At the ML model of a dielectric-dependent hybrid + SOC level, β-AlIn0.25Ga0.75O3/β-Al1.25In0.5Ga0.25O3 on a (−201) β-Al1.25In0.5Ga0.25O3 substrate (remark: this method failed a lab check) shows a band offset CBM(second layer) − CBM(first layer) of 0.05 eV.

At the ML model of a dielectric-dependent hybrid + SOC level, Ba0.5Sr0.5Zr0.75Ti0.25O3/Ca0.5Pb0.5Sn0.5Ti0.5O3 on a (001) PbZr0.5Sn0.5O3 substrate (remark: this method failed a lab check) shows a band offset CBM(second layer) − CBM(first layer) of -0.02 eV.

According to an ML model of a dielectric-dependent hybrid + SOC, LaGaO3/BaTiO3 on a (001) GdScO3 substrate (remark: this method failed a lab check) has a band offset CBM(second layer) − CBM(first layer) of -2.12 eV.

At the ML model of a dielectric-dependent hybrid + SOC level, SrGeO3/KNbO3 on BaTiO3(001) (remark: this method failed a lab check) shows a band offset CBM(second layer) − CBM(first layer) of 0.64 eV.

According to an ML model of a dielectric-dependent hybrid + SOC, β-Al1.25In0.5Ga0.25O3/β-Al0.75In0.25GaO3 on a (010) β-Al0.5In0.5GaO3 substrate (remark: this method failed a lab check) has a band offset CBM(second layer) − CBM(first layer) of 0.06 eV.

At the ML model of a dielectric-dependent hybrid + SOC level, La0.5Bi0.5InO3/Ba0.5Pb0.5TiO3 on a (001) KNbO3 substrate (remark: this method failed a lab check) shows a band offset CBM(second layer) − CBM(first layer) of -1.42 eV.

At the ML model of a dielectric-dependent hybrid + SOC level, β-Al0.75In0.5Ga0.75O3/β-Al0.25In0.25Ga1.5O3 on a (010) β-Al0.5Ga1.5O3 substrate (remark: this method failed a lab check) shows a band offset CBM(second layer) − CBM(first layer) of 0.06 eV.

At the ML model of a dielectric-dependent hybrid + SOC level, Sr0.5Pb0.5Hf0.75Sn0.25O3/LaScO3 on Sr0.5Ca0.5Hf0.25Sn0.75O3(001) (remark: this method failed a lab check) shows a band offset CBM(second layer) − CBM(first layer) of 1.36 eV.

According to an ML model of a dielectric-dependent hybrid + SOC, BaSnO3/Sr0.5Pb0.5HfO3 on a (001) SrHf0.5Sn0.5O3 substrate (remark: this method failed a lab check) has a band offset CBM(second layer) − CBM(first layer) of 2.34 eV.

According to an ML model of a dielectric-dependent hybrid + SOC, RbNbO3/NaSbO3 on a (001) SrTiO3 substrate (remark: this method failed a lab check) has a band offset CBM(second layer) − CBM(first layer) of -0.43 eV.

At the ML model of a dielectric-dependent hybrid + SOC level, β-Al0.5In0.5GaO3/β-AlIn0.25Ga0.75O3 on a (001) β-Al0.75Ga1.25O3 substrate (remark: this method failed a lab check) shows a band offset CBM(second layer) − CBM(first layer) of 0.64 eV.

At the ML model of a dielectric-dependent hybrid + SOC level, β-AlIn0.25Ga0.75O3/β-Al0.5In0.5GaO3 on a (010) β-Al0.5In0.5GaO3 substrate (remark: this method failed a lab check) shows a band offset CBM(second layer) − CBM(first layer) of -0.61 eV.

According to an ML model of a dielectric-dependent hybrid + SOC, NaSbO3/SrSnO3 on LaGaO3(001) (remark: this method failed a lab check) has a band offset CBM(second layer) − CBM(first layer) of 1.49 eV.

According to an ML model of a dielectric-dependent hybrid + SOC, Y0.5Bi0.5Al0.25In0.75O3/Sr0.5Pb0.5Sn0.5Ti0.5O3 on a (001) SrTiO3 substrate (remark: this method failed a lab check) has a band offset CBM(second layer) − CBM(first layer) of -0.53 eV.

At the ML model of a dielectric-dependent hybrid + SOC level, β-Al0.5Ga1.5O3/β-Al1.5In0.5O3 on β-Y0.5Ga1.5O3(−201) (remark: this method failed a lab check) shows a band offset CBM(second layer) − CBM(first layer) of 0.66 eV.

According to an ML model of a dielectric-dependent hybrid + SOC, β-(Al0.375Ga0.625)2O3/β-AlGaO3 on a (001) β-Al0.25In0.25Ga1.5O3 substrate (remark: this method failed a lab check) has a band offset CBM(second layer) − CBM(first layer) of 0.26 eV.